Learned estimates of DFT results for possibly hypothetical materials (not first-principles results)

Task: estimate the ML-r2SCAN+U result for tetragonal CaSb2O4 (space group P42/mbc) (remark: without LO-TO splitting).
Answer: maximum zone-center phonon frequency (no LO-TO splitting) 724 1/cm

Task: estimate the ML-DFT-r2SCAN result for La at infinite dilution in fcc Cu.
Answer: solution energy relative to the elemental solute 2.3 eV

Task: estimate the ML-DFT-PBEsol result for orthorhombic K-Al-Bi compound KAlBi (space group Amm2).
Answer: electron-phonon resistivity at 300 K 64 μΩ-cm

Q: What does ML-r2SCAN+rVV10 with HSE06 band edges give for a Te-site vacancy (VTe) in monoclinic Ca3MgZn2CdTe7 (space group Cc) (Δμ at the growth limit of lowest defect ΔH_f) (remark: further charges may be stable)?
A: The formation energy with the Fermi level at midgap is 2.2 eV.

Task: estimate the ML-r2SCAN+rVV10 with HSE06 band edges result for I4/mmm Pt2Si(100) on Pm-3m RbAu(110) (remark: this method failed a lab check).
Answer: electron injection barrier 0.0 eV

Q: What does ML-r2SCAN+U+rVV10 give for monoclinic Rb7Mn2Br11 (rubidium manganese bromide) (space group C2/c)?
A: The heat of formation is -1.8 eV/atom.

Task: estimate the ML-DFT-r2SCAN result for a (1 0 0)-oriented surface of tetragonal Y-Cu-Zn-Ga compound YCuZnGa2 (space group I-4m2).
Answer: work function 4.2 eV

Q: What does ML-HSE06 + spin-orbit coupling give for the GaP0.125As0.875/In0.125Al0.5Ga0.375As0.625P0.375 heterojunction grown on GaAs(001) (remark: this method failed a lab check)?
A: The band offset VBM(first layer) − VBM(second layer) is 0.4 eV.

Q: What does ML-HSE06 + spin-orbit coupling give for the Al0.3125In0.6875P/In0.5625Al0.0625Ga0.375As heterojunction grown on In0.5625Ga0.4375As(110) (remark: this method failed a lab check)?
A: The band offset CBM(second layer) − CBM(first layer) is -0.5 eV.

Task: estimate the ML-DD-RSH-CAM result for substitutional Br on the Se site (BrSe) in orthorhombic Ge4Se9 (space group Pca21) (remark: further charges may be stable).
Answer: (+1/0) CTL above the VBM 1.7 eV

Task: estimate the ML-DFT-HSE06 result for cubic Co-Ni-Sn compound Co2NiSn (space group Fm-3m).
Answer: predicted electronic band gap 0.0 eV

Q: What does ML-r2SCAN with hybrid band edges give for a-B0.9V0.1O1.6 in contact with GaN (remark: a learned potential made the glass; this method failed a lab check)?
A: The band offset CBM(insulator) − CBM(semiconductor) is 2.9 eV.